Output of a DFT surrogate for possibly hypothetical materials (not calculations).

compound	symmetry	case	theory	remark	result
BeSiAs2	Pca2_1, orthorhombic	H interstitial defect (H_i)	an ML model of the study of a defect (r²SCAN, against HSE06's band edges)	further charges may be stable	defect formation energy at mid-gap under the most favorable growth conditions 2.0 eV
YScO3	Pnma	V on Sc's site, in the growth that favours it most	ML-r²SCAN with HSE06 band edges	further charges may be stable	formation energy ΔE_f with the Fermi level at the center of the bandgap 0.3 eV
Ba4CaTi5O15	Cm, monoclinic	F incorporated on the O sublattice (FO), under the most favorable growth conditions for the defect	ML-r²SCAN with HSE06 band edges	further charges may be stable	formation energy ΔE_f with the Fermi level at the center of the bandgap -1.6 eV
CaSr(CS3)2	R-3, rhombohedral	native S interstitial (S_i), under the most favorable growth conditions for the defect	ML-r²SCAN with HSE06 band edges	further charges may be stable	formation energy ΔE_f with the Fermi level at the center of the bandgap 0.7 eV